Approximate values from a learned model for possibly hypothetical materials (not simulated directly):

With ML-r2SCAN+rVV10, we obtain for rhombohedral Tl3VSe3S (No. 160) an estimated band gap of 1.54 eV. Calculations on triclinic Y3Nb3As3Rh7 (100) (No. 1) with ML-RPBE yield a H adsorption energy (RPBE) of -0.65 eV. With ML-r2SCAN, we obtain for the (010) surface of Zn3Ge5Ir4O6N10 (Cm) an E_surf of 1.92 J/m². With ML-r2SCAN+rVV10, we obtain for monoclinic Tl4SnTe4 (No. 14) a hole effective mass of 0.70 mₑ. With ML-r2SCAN+rVV10 with HSE06 band edges, we obtain for a film of monoclinic HfS3(001) on matlockite-type BaHBr(001) a valence-band edge of the film above that of the substrate of -0.39 eV. Calculations on orthorhombic La7Cd8BiO24 (No. 63) with ML-r2SCAN+rVV10 yield a bulk modulus B0 of 134 GPa. Calculations on hexagonal Mg(0001) deposited on cubic RbCl(100), lattice match 2 with ML-r2SCAN+rVV10 with HSE06 band edges (remark: this method failed a lab check) yield an Ec − EF at the interface of 2.11 eV. Calculations on a LaLu0.5Al0.5O3/PbHfO3 heterostructure (substrate: KNbO3(001)) with an ML model of a dielectric-dependent hybrid+SOC (remark: this method failed a lab check) yield a valence-band edge of the first layer above that of the second layer of -0.48 eV. With ML-r2SCAN+U+rVV10, we obtain for monoclinic Na4CoNiSeO7 (10-1) (No. 5) an ionization potential of 4.26 eV. Calculations on amorphous B0.56Zn0.44O1.28 with ML-r2SCAN (remark: a learned potential made the glass) yield a static dielectric constant ε0 of 7.6. With ML-r2SCAN+U, we obtain for monoclinic ordered Y2FeW0.5Mo0.5O6 (No. 5) a me* of 5.1 mₑ. Calculations on cubic Cu3Au(111) deposited on tetragonal Cu2ZnSiTe4(001) with ML-r2SCAN+rVV10 with HSE06 band edges (remark: this method failed a lab check) yield an Ec − EF at the interface of 0.38 eV. Calculations on triclinic In9As8N (No. 1) with ML-r2SCAN yield a Drude plasma energy ħΩ_p of 0.50 eV. Calculations on orthorhombic KEuCuSnBr6 (No. 64) with ML-r2SCAN+rVV10 yield an E_form of -1.38 eV/atom. Calculations on amorphous Si0.7La0.18Mg0.12O1.79 with ML-r2SCAN (remark: a learned potential made the glass) yield a ΔEf of -3.07 eV/atom. With ML-r2SCAN+rVV10, without spin-orbit coupling, averaged at 300 K, over all directions, we obtain for CdCa4S5 (R3m) a direction-averaged hole mass of 1.57 mₑ. Calculations on orthorhombic Hf5Ti15Si9Ge8C3 (No. 25) with ML-PBEsol yield a resistivity ρ at 300 K of 30.9 μΩ·cm. Calculations on monoclinic ordered HgSnSb1.5P0.5 (No. 5) with ML-r2SCAN+rVV10 (remark: without LO-TO splitting) yield a highest Γ-point phonon frequency of 309 cm^-1. With ML-r2SCAN+rVV10, we obtain for hexagonal lithium zinc arsenide (LiZnAs) (No. 186) an E_form of -0.58 eV/atom. With ML-r2SCAN with HSE06's shift, we obtain for amorphous Nb0.64Zr0.36O2.32 (remark: a learned potential made the glass; this method failed a lab check) an estimated Tauc band gap of 4.26 eV. With ML-r2SCAN+rVV10, we obtain for trigonal Ba2Sc6O9 (No. 162) an E_form of -3.35 eV/atom. With ML-HSE06, we obtain for the Al_Mg defect in tetragonal ordered Mg0.5Hg0.25Zn0.25Se (No. 121) (remark: further charges may be stable) a charge-state transition level (0/+1) referenced to the VBM of 2.14 eV. Calculations on the Nb_Ti defect in monoclinic Ca2Ti3O8 (No. 12) with ML-r2SCAN with HSE06 band edges (remark: further charges may be stable) yield a charge-state transition level (0/+1) referenced to the VBM of 3.74 eV. Calculations on single-layer SnO on an AuAl2(111) electrode with ML-r2SCAN+rVV10 with HSE06 band edges (remark: this method failed a lab check) yield an Ec − EF at the interface of 1.62 eV.